Compound & Space group & System & Method & Remark & Transition level above valence band (+1/0) [eV] \\
\hline
MgSO4 & Cmcm & C on O's site & ML-HSE06 & further charges may be stable & 3.41 \\
Pb$_{2}$MgCdTe$_{2}$O$_{12}$ & P$\bar{3}$, no. 147 & F incorporated on the Te sublattice & ML-HSE06 & further charges may be stable & 1.37 \\
Al$_{5}$P$_{3}$O$_{3}$ & Pmm2, no. 25 & P-on-Al antisite defect & ML-HSE06 & further charges may be stable & 1.55 \\
BaTb$_{2}$S$_{4}$ & Pnma, no. 62 & Cl incorporated on the S sublattice & ML-HSE06 & further charges may be stable; 4f levels left out & 2.56 \\
PbO & P4/nmm & Cl on O's site & ML-HSE06 & further charges may be stable & 1.91 \\
ScSnNbO$_{6}$ & P4$_{2}$nm, no. 102 & native Sn interstitial & ML-HSE06 & further charges may be stable & 3.48 \\
CsSnSb & Pnma, no. 62 & Sb vacancy defect & ML-HSE06 & further charges may be stable & 0.78 \\
K$_{6}$SrO$_{4}$ & P6$_{3}$mc, no. 186 & Ba incorporated on the K sublattice & ML-r2SCAN with HSE06 band edges & further charges may be stable & 3.04 \\